Surrogate-model predictions (not first-principles results):

ML-DFT-r2SCAN run on Ca3Ir2Ga4 (space group C2/m) finished: plasma frequency = 3.28 eV
ML-r²SCAN+rVV10 run on triclinic TlBiIn2I6 (space group #2) finished: energy of formation = -0.52 eV/atom
ML-DFT-r2SCAN run on monoclinic HfZr2Co4As4 (space group #6) finished: plasma frequency = 1.06 eV
ML-DFT-r2SCAN run on tetragonal InIBr4 (space group #140), (001) facet finished: ionization energy = 6.96 eV
ML-r²SCAN+rVV10 with HSE06 band edges run on monolayer Bi2Se3 on ZrC(100) (remark: this method failed a lab check) finished: electron barrier = -0.85 eV
an ML model of a learned potential run on amorphous Ga12Ge35Si53 finished: density = 4.25 g/cm³
ML-DFT-r2SCAN run on Ca2Ir2CuSb3 (space group Amm2) finished: plasma frequency = 3.55 eV
ML-r²SCAN+rVV10 run on monoclinic BaAu3GaS4 (space group #7), (010) facet finished: ionization energy = 5.60 eV
ML-r²SCAN+rVV10 run on ZrB12 (100) (Fm-3m) on an AlP (100) (F-43m) substrate (remark: this method failed a lab check) finished: work of separation = 2.50 J/m²
ML-r²SCAN+rVV10 run on rhombohedral Rb3Cu3Bi2 (space group #166) finished: hole mass = 0.98 m_e
ML-DFT-r2SCAN run on SiO2–crystalline Ag interface (remark: a learned potential made the glass) finished: unrelaxed work of separation = 0.11 J/m²
ML-r²SCAN+rVV10 run on trigonal Bi7Se11 (space group #164) finished: predicted band gap = 0.00 eV
ML-DFT-r2SCAN run on monoclinic Ag2Pd(NO2)4 (space group #14), at 300 K finished: isotopically pure lattice thermal conductivity = 0.93 W/(m K)
ML-DFT-r2SCAN run on amorphous SiO2/HfO2 with a dipole layer of Sn oxide (remark: a learned potential made the glass; this method failed a lab check; the HfO2 is largely crystalline) finished: threshold shift = -0.016 V
ML-r²SCAN+rVV10 run on rhombohedral TlLaS2 (space group #166), (0001) facet finished: surface energy = 0.28 J/m2
ML-r²SCAN+rVV10 with HSE06 band edges run on Ag (111) on top of La2SiO5 (−101) (X1 oxyorthosilicate structure) finished: electron barrier = 2.97 eV
an ML model of the study of a defect (r²SCAN, against HSE06's band edges) run on rhombohedral B7AsP6 (space group #146), H_i defect (remark: further charges may be stable) finished: defect's formation energy in mid-gap, under the growth that favours it = 3.15 eV
ML-r²SCAN+rVV10 run on tetragonal CuBe2BS4 (space group #114) finished: hole mass = 0.90 m_e
ML-DFT-r2SCAN run on trigonal Li6HfTi2N6 (space group #162) finished: bulk modulus = 149 GPa
ML-r²SCAN+rVV10 run on rhombohedral CsTlGa2Cl8 (space group #148) finished: hole mass = 7.3 m_e
ML-DFT-PBEsol run on monoclinic Ge3Ta2C4 (space group #12) finished: shear modulus = 104 GPa
ML-r²SCAN+rVV10 with HSE06 band edges run on ML WSe2 supported on TaSe2 (remark: this method failed a lab check) finished: electron barrier = 1.82 eV
ML-DFT-r2SCAN run on triclinic Cd2B6O11 (space group #2) finished: electronic permittivity = 2.99
ML-DFT-HSE06 run on tetragonal ZnAu(PO4)(SO4) (space group #119) finished: predicted band gap = 2.95 eV